Source of all values: a machine-learned model estimating the named method's output, not calculations or measurements. Some random noise has been added.

What does surrogate r2SCAN+rVV10 give for the work of separation after relaxation of an interface holding 13.0 C atoms per square nanometre between Cd (0001) and V-terminated SrVO<sub>3</sub> (001) (remark: this method has passed no lab check, and failed one on pairs that react)? about 0.5 J m-2.
The pair binding energy for neutral defects (positive means attraction) that surrogate HSE06 hybrid DFT assigns to Li on Si's site next to interstitial Au in zinc-blende SiGe (F-43m, an ordered alloy) is 3.12 eV.
The surrogate HSE06 hybrid DFT prediction for the binding energy (energy released on pairing) for neutral pair from neutral constituents of Bi_Ge-Sn_Ge in Ge is 0.1 eV.
Here the E_b (neutral pair from neutral constituents, positive = bound) for Br on Ge's site next to Cd on Ge's site in diamond-cubic Ge (Fd-3m) is given by surrogate HSE06 hybrid DFT as 2.1 eV.
